Properties predicted by machine learning for materials that may not exist (not simulated directly).

Calculations on MgF$_2$(110) [P4$_2$/mnm] deposited on IrGe(101) [Pnma] with ML-r²SCAN+rVV10 (remark: this method failed a lab check) yield a work of separation of 0.50 J/m².
With ML-r²SCAN+rVV10 with HSE06 band edges, we obtain for Re(0001) on top of NaCl(001) an electron barrier of 2.85 eV.
With ML-r²SCAN+rVV10, we obtain for CaMgS$_2$ (space group R-3m, rhombohedral) (T/K = 300) an isotopically pure lattice thermal conductivity of 9.5 W/(m K).
With ML-r²SCAN+rVV10 with HSE06 band edges, we obtain for Hf(0001) on top of AlN(10−10) an electron barrier of 2.50 eV.
With ML-r²SCAN+rVV10, we obtain for glassy TiO$_x$N$_y$ (O:N = 42:58) (remark: a learned potential made the glass) a density of 4.25 g/cm³.
With ML-r²SCAN+rVV10 with HSE06 band edges, we obtain for Pr$_2$O$_2$Te(103) [I4/mmm]/SrS(100) [Fm-3m] (remark: 4f levels left out) a valence offset (film less substrate) of 1.39 eV.
With ML-r²SCAN+U, we obtain for NiTi$_2$O$_5$ (space group Cmcm, orthorhombic) (T/K = 300) an isotopically pure lattice thermal conductivity of 8.4 W/(m K).
With ML-r²SCAN+rVV10, we obtain for Na$_5$YO$_4$ (space group Immm, orthorhombic) a shear modulus of 36.6 GPa.
With ML-r²SCAN+rVV10, we obtain for single-layer phosphorene in contact with As(0001) a unrelaxed work of separation of 0.31 J/m².
With ML-r²SCAN+rVV10, we obtain for MnGeS$_4$ (space group P2/m, monoclinic) a mean electron mass of 0.77 electron masses.
With ML-r²SCAN+rVV10 with HSE06 band edges, we obtain for TiAl$_3$(112) [I4/mmm]/MgTe$_2$O$_5$(010) [Pbcn] (remark: this method failed a lab check) an electron barrier of 1.63 eV.
With ML-r²SCAN, we obtain for Na$_2$Cd$_{11}$ (space group Pm-3, cubic) an estimated band gap of 0.00 eV.
With ML-r²SCAN, we obtain for Y$_2$Sc$_3$Sb$_2$ (space group C2/m, monoclinic) (remark: without LO-TO splitting) a top optical phonon of 228 cm⁻¹.
Calculations on the (101) surface of BaLu$_2$Se$_4$ (space group Pnma, orthorhombic) with ML-PBEsol yield an ionization potential of 5.17 eV.
With ML-r²SCAN+rVV10, we obtain for ZnTe(110) [F-43m] deposited on Cs$_2$O(10-14) [R-3m], lattice match 2 (remark: this method failed a lab check) a work of separation of 0.50 J/m².
With ML-HSE06+SOC, we obtain for the Al$_{0.375}$Ga$_{0.625}$As–Al$_{0.25}$Ga$_{0.75}$As$_{0.5}$P$_{0.5}$ heterointerface, strained to AlAs$_{0.375}$P$_{0.625}$ (001) (remark: this method failed a lab check) a hole barrier from the first layer into the second of 0.26 eV.